Estimates for ideal, clean interfaces

formula, theory, remark, work of separation W_sep [J m-2]
Ta₃AlC₂(0001) with a Cd(0001) overlayer, estimated r²SCAN+rVV10, -, 3.29
monoclinic HfO₂(101̄) with a CrO₂(101) overlayer, estimated r²SCAN+rVV10, this method failed a lab check: work of separation, 2.14
P4132 Nb3Al2C(110) on P21/m ZrTe3(001), estimated r²SCAN+rVV10, -, 1.63
Sb₂AsS₂(201̄) with a CaTi₂O₄(021) overlayer, estimated r²SCAN+rVV10, this method failed a lab check: work of separation, 1.72
BaCu₂O₂(100) with a GdScO₃(110) overlayer, estimated r²SCAN+rVV10, -, 1.52
In₂S₃(001) with an Y₃TaO₇(010) overlayer, estimated r²SCAN+rVV10, -, 0.87
Ca(111) on a SrVO₃(110) substrate, estimated r²SCAN+rVV10, "this method has passed no lab check, and failed one on pairs that react", 1.94
HfSi₂(010) with a HfSi(210) overlayer, estimated r²SCAN+rVV10, -, 3.25
Sr(111) on a Ta₂Si(101) substrate, estimated r²SCAN+rVV10, "this method has passed no lab check, and failed one on pairs that react", 1.78
Pm-3m KMgH3(110) on Pm-3m KMgF3(110), estimated r²SCAN+rVV10, -, 1.67
SrMoO₄(001) with a ZrC(100) overlayer, estimated r²SCAN+rVV10, this method failed a lab check: work of separation, 0.73
Pm-3m MgAu(110) on R-3c AlF3(01-12), estimated r²SCAN+rVV10, this method failed a lab check: work of separation, 0.72
trigonal Pr₂O₃(0001) with a TaP(001) overlayer, estimated r²SCAN+rVV10, this method failed a lab check: work of separation, 2.36
PdCu₃(110) with a Zr₃AlN(021) overlayer, estimated r²SCAN+rVV10, -, 4.05
Ti₅Al₂C₃(0001) with a TaSb₂(101̄) overlayer, estimated r²SCAN+rVV10, -, 2.77
Cd(0001) on an Al-ended Ti₃AlC₂(0001) substrate, estimated r²SCAN+rVV10, "this method has passed no lab check, and failed one on pairs that react", 1.5